- ZrSe4 (C2/c, monoclinic), F dopant on a Se site (FSe), growth conditions most conducive to defect formation: ML-r²SCAN+rVV10 with HSE06 band edges (remark: further charges may be stable) formation energy with Fermi level in mid gap 1.1 eV
- BaSnS3 (Pnma, orthorhombic): ML-r2SCAN meta-GGA electronic permittivity by r2SCAN 6.8
- InAs/In0.25Al0.0625Ga0.6875As on a (001) InP substrate: ML-HSE06 + spin-orbit coupling (remark: this method failed a lab check) electron barrier from the first layer into the second 0.3 eV
- GeSeS (P21/c): ML-r²SCAN+rVV10 mean lattice thermal conductivity with one isotope of each element at 300 K by the Boltzmann equation in r2SCAN 2.5 W/(m K)
- BaV3O5 (P21/m, monoclinic): ML-r²SCAN+U and HSE06 electronic permittivity 6.6
- Y6Cu5Au (Fm-3m, cubic): ML-r2SCAN meta-GGA predicted band gap 0.0 eV
- Tl2Pd3O9 (P-42m, tetragonal): ML-r2SCAN meta-GGA bulk modulus 144 GPa
- a-Si0.8Hf0.2O2/1L WSe2: ML-r²SCAN with hybrid band edges (remark: a learned potential made the glass; this method failed a lab check) electron barrier 2.1 eV